A fitted model's guesses (not first-principles results)

[ML-r2SCAN+rVV10 with HSE06 band edges] Fm-3m PbS(110) on Fd-3m Ge(100), fit 3: valence-band edge of PbS above that of Ge = -0.60 eV
[ML-r2SCAN+rVV10 with HSE06 band edges] BiO2(100)/TlF(100) heterostructure, coincidence cell 2: valence-band edge of BiO2 above that of TlF = -0.22 eV
[ML-r2SCAN+rVV10 with HSE06 band edges] F-43m BAs(111)A on P4/nmm SrHBr(001): valence-band edge of BAs above that of SrHBr = 1.95 eV
[ML-r2SCAN+rVV10 with HSE06 band edges] Fm-3m LiCl(100) on Pnma LaInO3(110): valence-band edge of LiCl above that of LaInO3 = -0.78 eV
[ML-r2SCAN+rVV10 with HSE06 band edges] RbCl(100)/RbTbS2(10-14) heterostructure, coincidence cell 2 (remark: 4f levels left out): valence-band edge of RbCl above that of RbTbS2 = -2.49 eV
[ML-r2SCAN+rVV10 with HSE06 band edges] CaGe2O5(100)/hexagonal MoS2(0001) heterostructure: valence-band edge of CaGe2O5 above that of MoS2 = -2.81 eV
[ML-r2SCAN+rVV10 with HSE06 band edges] Fm-3m BaTe(100) on P63/mmc CaIn2P2(0001), fit 2: valence-band edge of BaTe above that of CaIn2P2 = -1.35 eV
[ML-r2SCAN+rVV10 with HSE06 band edges] MgO(100)/MnSe(100) heterostructure: valence-band edge of MgO above that of MnSe = -2.80 eV
[ML-r2SCAN+rVV10 with HSE06 band edges] trigonal SiO2(10-10)/Sc2O3(110) heterostructure: valence-band edge of SiO2 above that of Sc2O3 = -0.72 eV
[ML-r2SCAN+rVV10 with HSE06 band edges] ferroelectric orthorhombic HfO2(110)/ZrGeTe4(010) heterostructure: valence-band edge of HfO2 above that of ZrGeTe4 = -2.65 eV
[ML-r2SCAN+rVV10 with HSE06 band edges] Ia-3 In2O3(110) on F-43m CdTe(110): valence-band edge of In2O3 above that of CdTe = -1.99 eV
[ML-r2SCAN+rVV10 with HSE06 band edges] ZnWO4(010)/LiO(10-12) heterostructure: valence-band edge of ZnWO4 above that of LiO = -1.38 eV
[ML-r2SCAN+rVV10 with HSE06 band edges] Pca21 CoAsS(010) on F-43m AlAs(100): valence-band edge of CoAsS above that of AlAs = -0.17 eV
[ML-r2SCAN+rVV10 with HSE06 band edges] I-42m Cu2CdGeTe4(001) on P63/mmc WS2(0001): valence-band edge of Cu2CdGeTe4 above that of WS2 = 0.81 eV
[ML-r2SCAN+rVV10 with HSE06 band edges] CaTe(100)/SrTiO3(100) heterostructure, coincidence cell 4: valence-band edge of CaTe above that of SrTiO3 = 3.02 eV
[ML-r2SCAN+rVV10 with HSE06 band edges] PbCl2(001)/GaAs(110) heterostructure: valence-band edge of PbCl2 above that of GaAs = -2.84 eV
[ML-r2SCAN+rVV10 with HSE06 band edges] hexagonal GaN(11-20)/CsS(011) heterostructure: valence-band edge of GaN above that of CsS = -1.13 eV
[ML-r2SCAN+rVV10 with HSE06 band edges] NdGaO3(110)/LiAlGe(110) heterostructure (remark: 4f levels left out): valence-band edge of NdGaO3 above that of LiAlGe = -4.25 eV
[ML-r2SCAN+rVV10 with HSE06 band edges] Rb2PtCl6(111)/AlGaN2(010) [wurtzite (10-10)] heterostructure: valence-band edge of Rb2PtCl6 above that of AlGaN2 = -1.16 eV
[ML-r2SCAN+rVV10 with HSE06 band edges] La4O4Se3(110)/MoO3(100) heterostructure: valence-band edge of La4O4Se3 above that of MoO3 = 2.89 eV
[ML-r2SCAN+rVV10 with HSE06 band edges] cubic C(111)/KLuS2(10-14) heterostructure, coincidence cell 3: valence-band edge of C above that of KLuS2 = 0.40 eV
[ML-r2SCAN+rVV10 with HSE06 band edges] Ta3N5(001)/BeS(110) heterostructure: valence-band edge of Ta3N5 above that of BeS = 0.11 eV
[ML-r2SCAN+rVV10 with HSE06 band edges] GaAs(110)/Lu2WO6(001) heterostructure: valence-band edge of GaAs above that of Lu2WO6 = 3.58 eV
[ML-r2SCAN+rVV10 with HSE06 band edges] Fm-3m ZrO2(111) on P42/mnm ZnF2(101): valence-band edge of ZrO2 above that of ZnF2 = 1.49 eV